Estimates for ideal, clean interfaces

defect chalcopyrite ZnAl<sub>2</sub>Se<sub>4</sub>(001) on top of cubic AgCl(100) by estimated r²SCAN+rVV10 -> W<sub>sep</sub> 1.02 J/m2
I-42m V3S(110) on I41/amd WB(001) by estimated r²SCAN+rVV10 -> W<sub>sep</sub> 4.2 J/m2
γ′-Cu<sub>3</sub>Al(100) on top of tetragonal Ba<sub>4</sub>As<sub>2</sub>O(101) by estimated r²SCAN+rVV10 (remark: this method failed a lab check: work of separation) -> W<sub>sep</sub> 1.13 J/m2
film of HfSiO4(100) on K2PtCl6(111) by estimated r²SCAN+rVV10 -> W<sub>sep</sub> 0.58 J/m2
hexagonal CdS(11-20) on top of monoclinic HgCdO<sub>2</sub>(100) by estimated r²SCAN+rVV10 -> W<sub>sep</sub> 0.56 J/m2
orthorhombic KAs(001) on top of cubic SnTe(110) by estimated r²SCAN+rVV10 -> W<sub>sep</sub> 0.55 J/m2
L21 Co<sub>2</sub>FeAl(111) on top of monoclinic TiS<sub>3</sub>(10-1) by estimated r²SCAN+rVV10 (remark: this method failed a lab check: work of separation) -> W<sub>sep</sub> 2.76 J/m2
Be(0001) bonded to rock salt-structured NaCl(110) by estimated r²SCAN+rVV10 (remark: this method failed a lab check: a work of adhesion's change between two substrates) -> W<sub>sep</sub> 0.41 J/m2
hexagonal Mo<sub>2</sub>GaC(0001) on top of SiO<sub>2</sub>(001) (I-42d) by estimated r²SCAN+rVV10 (remark: this method failed a lab check: work of separation) -> W<sub>sep</sub> 2.55 J/m2
rhombohedral Sb<sub>2</sub>TeSe<sub>2</sub>(0001) on top of rhombohedral TlErS<sub>2</sub>(0001) by estimated r²SCAN+rVV10 -> W<sub>sep</sub> 0.24 J/m2
hexagonal TiB<sub>2</sub>(0001) on top of trigonal MgBr<sub>2</sub>(0001) by estimated r²SCAN+rVV10 (remark: this method failed a lab check: work of separation) -> W<sub>sep</sub> 0.32 J/m2
B2 TbMg(110) on top of C49 ZrSi<sub>2</sub>(021) by estimated r²SCAN+rVV10 -> W<sub>sep</sub> 2.53 J/m2